| Crystal | Space group | System | Functional | Result |
|---|---|---|---|---|
| Hg2Be3SeS4 | I-4m2 | Be migration by the vacancy mechanism, charge: 2, path: the easiest | ML-HSE06 on a learned potential's paths | migration barrier 1.33 eV |
| K4W2O6S2·3H2O | C2/c | - | ML-r²SCAN | CBM effective mass 6.0 m_0 |
| Lu–ZnO (000-1) interface | - | - | ML-r²SCAN | energy per unit interface area -7.10 J/m2 |
| MgFeS(PS4) | Pnma | (100) surface plane, from the bulk band edges | ML-r2SCAN+U | E_vac − E_VBM 6.32 eV |